These calculated values have been blurred a little, so none is exact.

What does approximate r2SCAN+rVV10 give for the work of separation per unit area of P4/mmm FePd(101) on Fm-3m PtSn2(111)? about 2.53 J m-2.
With approximate r2SCAN meta-GGA, the E_b (isolated defects minus complex) for (P_C–C_i)^•• from P_C^• + C_i^• for P on C's site next to interstitial C in 4H-SiC (P63mc) is about -0.28 eV.
According to approximate HSE06 hybrid DFT, the max. E_TS over solute jumps for the O–vacancy pair moving on the C sublattice in diamond-cubic carbon (q = -1, unpaired electrons: 3) (remark: The lowest form's or the saddle's largest moves, in the smaller cell and then in HSE06, add up to over 0.8 Å, so HSE06's value is less sure; If the spin changes on the way, to 1 unpaired electrons, the barrier in r2SCAN could be as low as 4.81 eV; If the spin changes on the way, to 1 unpaired electrons, the barrier in HSE06 could be as low as 5.16 eV) equals 5.71 eV.
Question: For Pnma SrSnO3(010) on I4mm BaSrTi2O6(110) [perovskite (100)], what is the valence band offset ΔE_v (positive if lower in BaSrTi2O6) in approximate r2SCAN+rVV10 with HSE06 band edges? Answer: about -0.1 eV.
For the (Mg_Ti–Mg_Ti) defect complex in anatase (titanium(IV) oxide), the approximate HSE06 hybrid DFT metastable transition level ε(-3/-2) measured down from the CBM is 2.50 eV.
Q: What is the approximate r2SCAN meta-GGA ΔE_seg per defect for a Σ17(530) grain boundary in Cu with S for its tight atom? A: -1.13 eV.
In this work, the metastable transition level ε(+1/+2) measured from the VBM for the (V_O–H_i) defect complex in polar orthorhombic hafnium(IV) oxide (Pca21) (remark: the atom fills the vacancy) at the approximate HSE06 hybrid DFT level is about 1.29 eV.
The approximate r2SCAN meta-GGA value of the 3D migration barrier for Au migration by the interstitial mechanism in TiO2 (I41/amd, anatase, charge +3) is 1.54 eV.
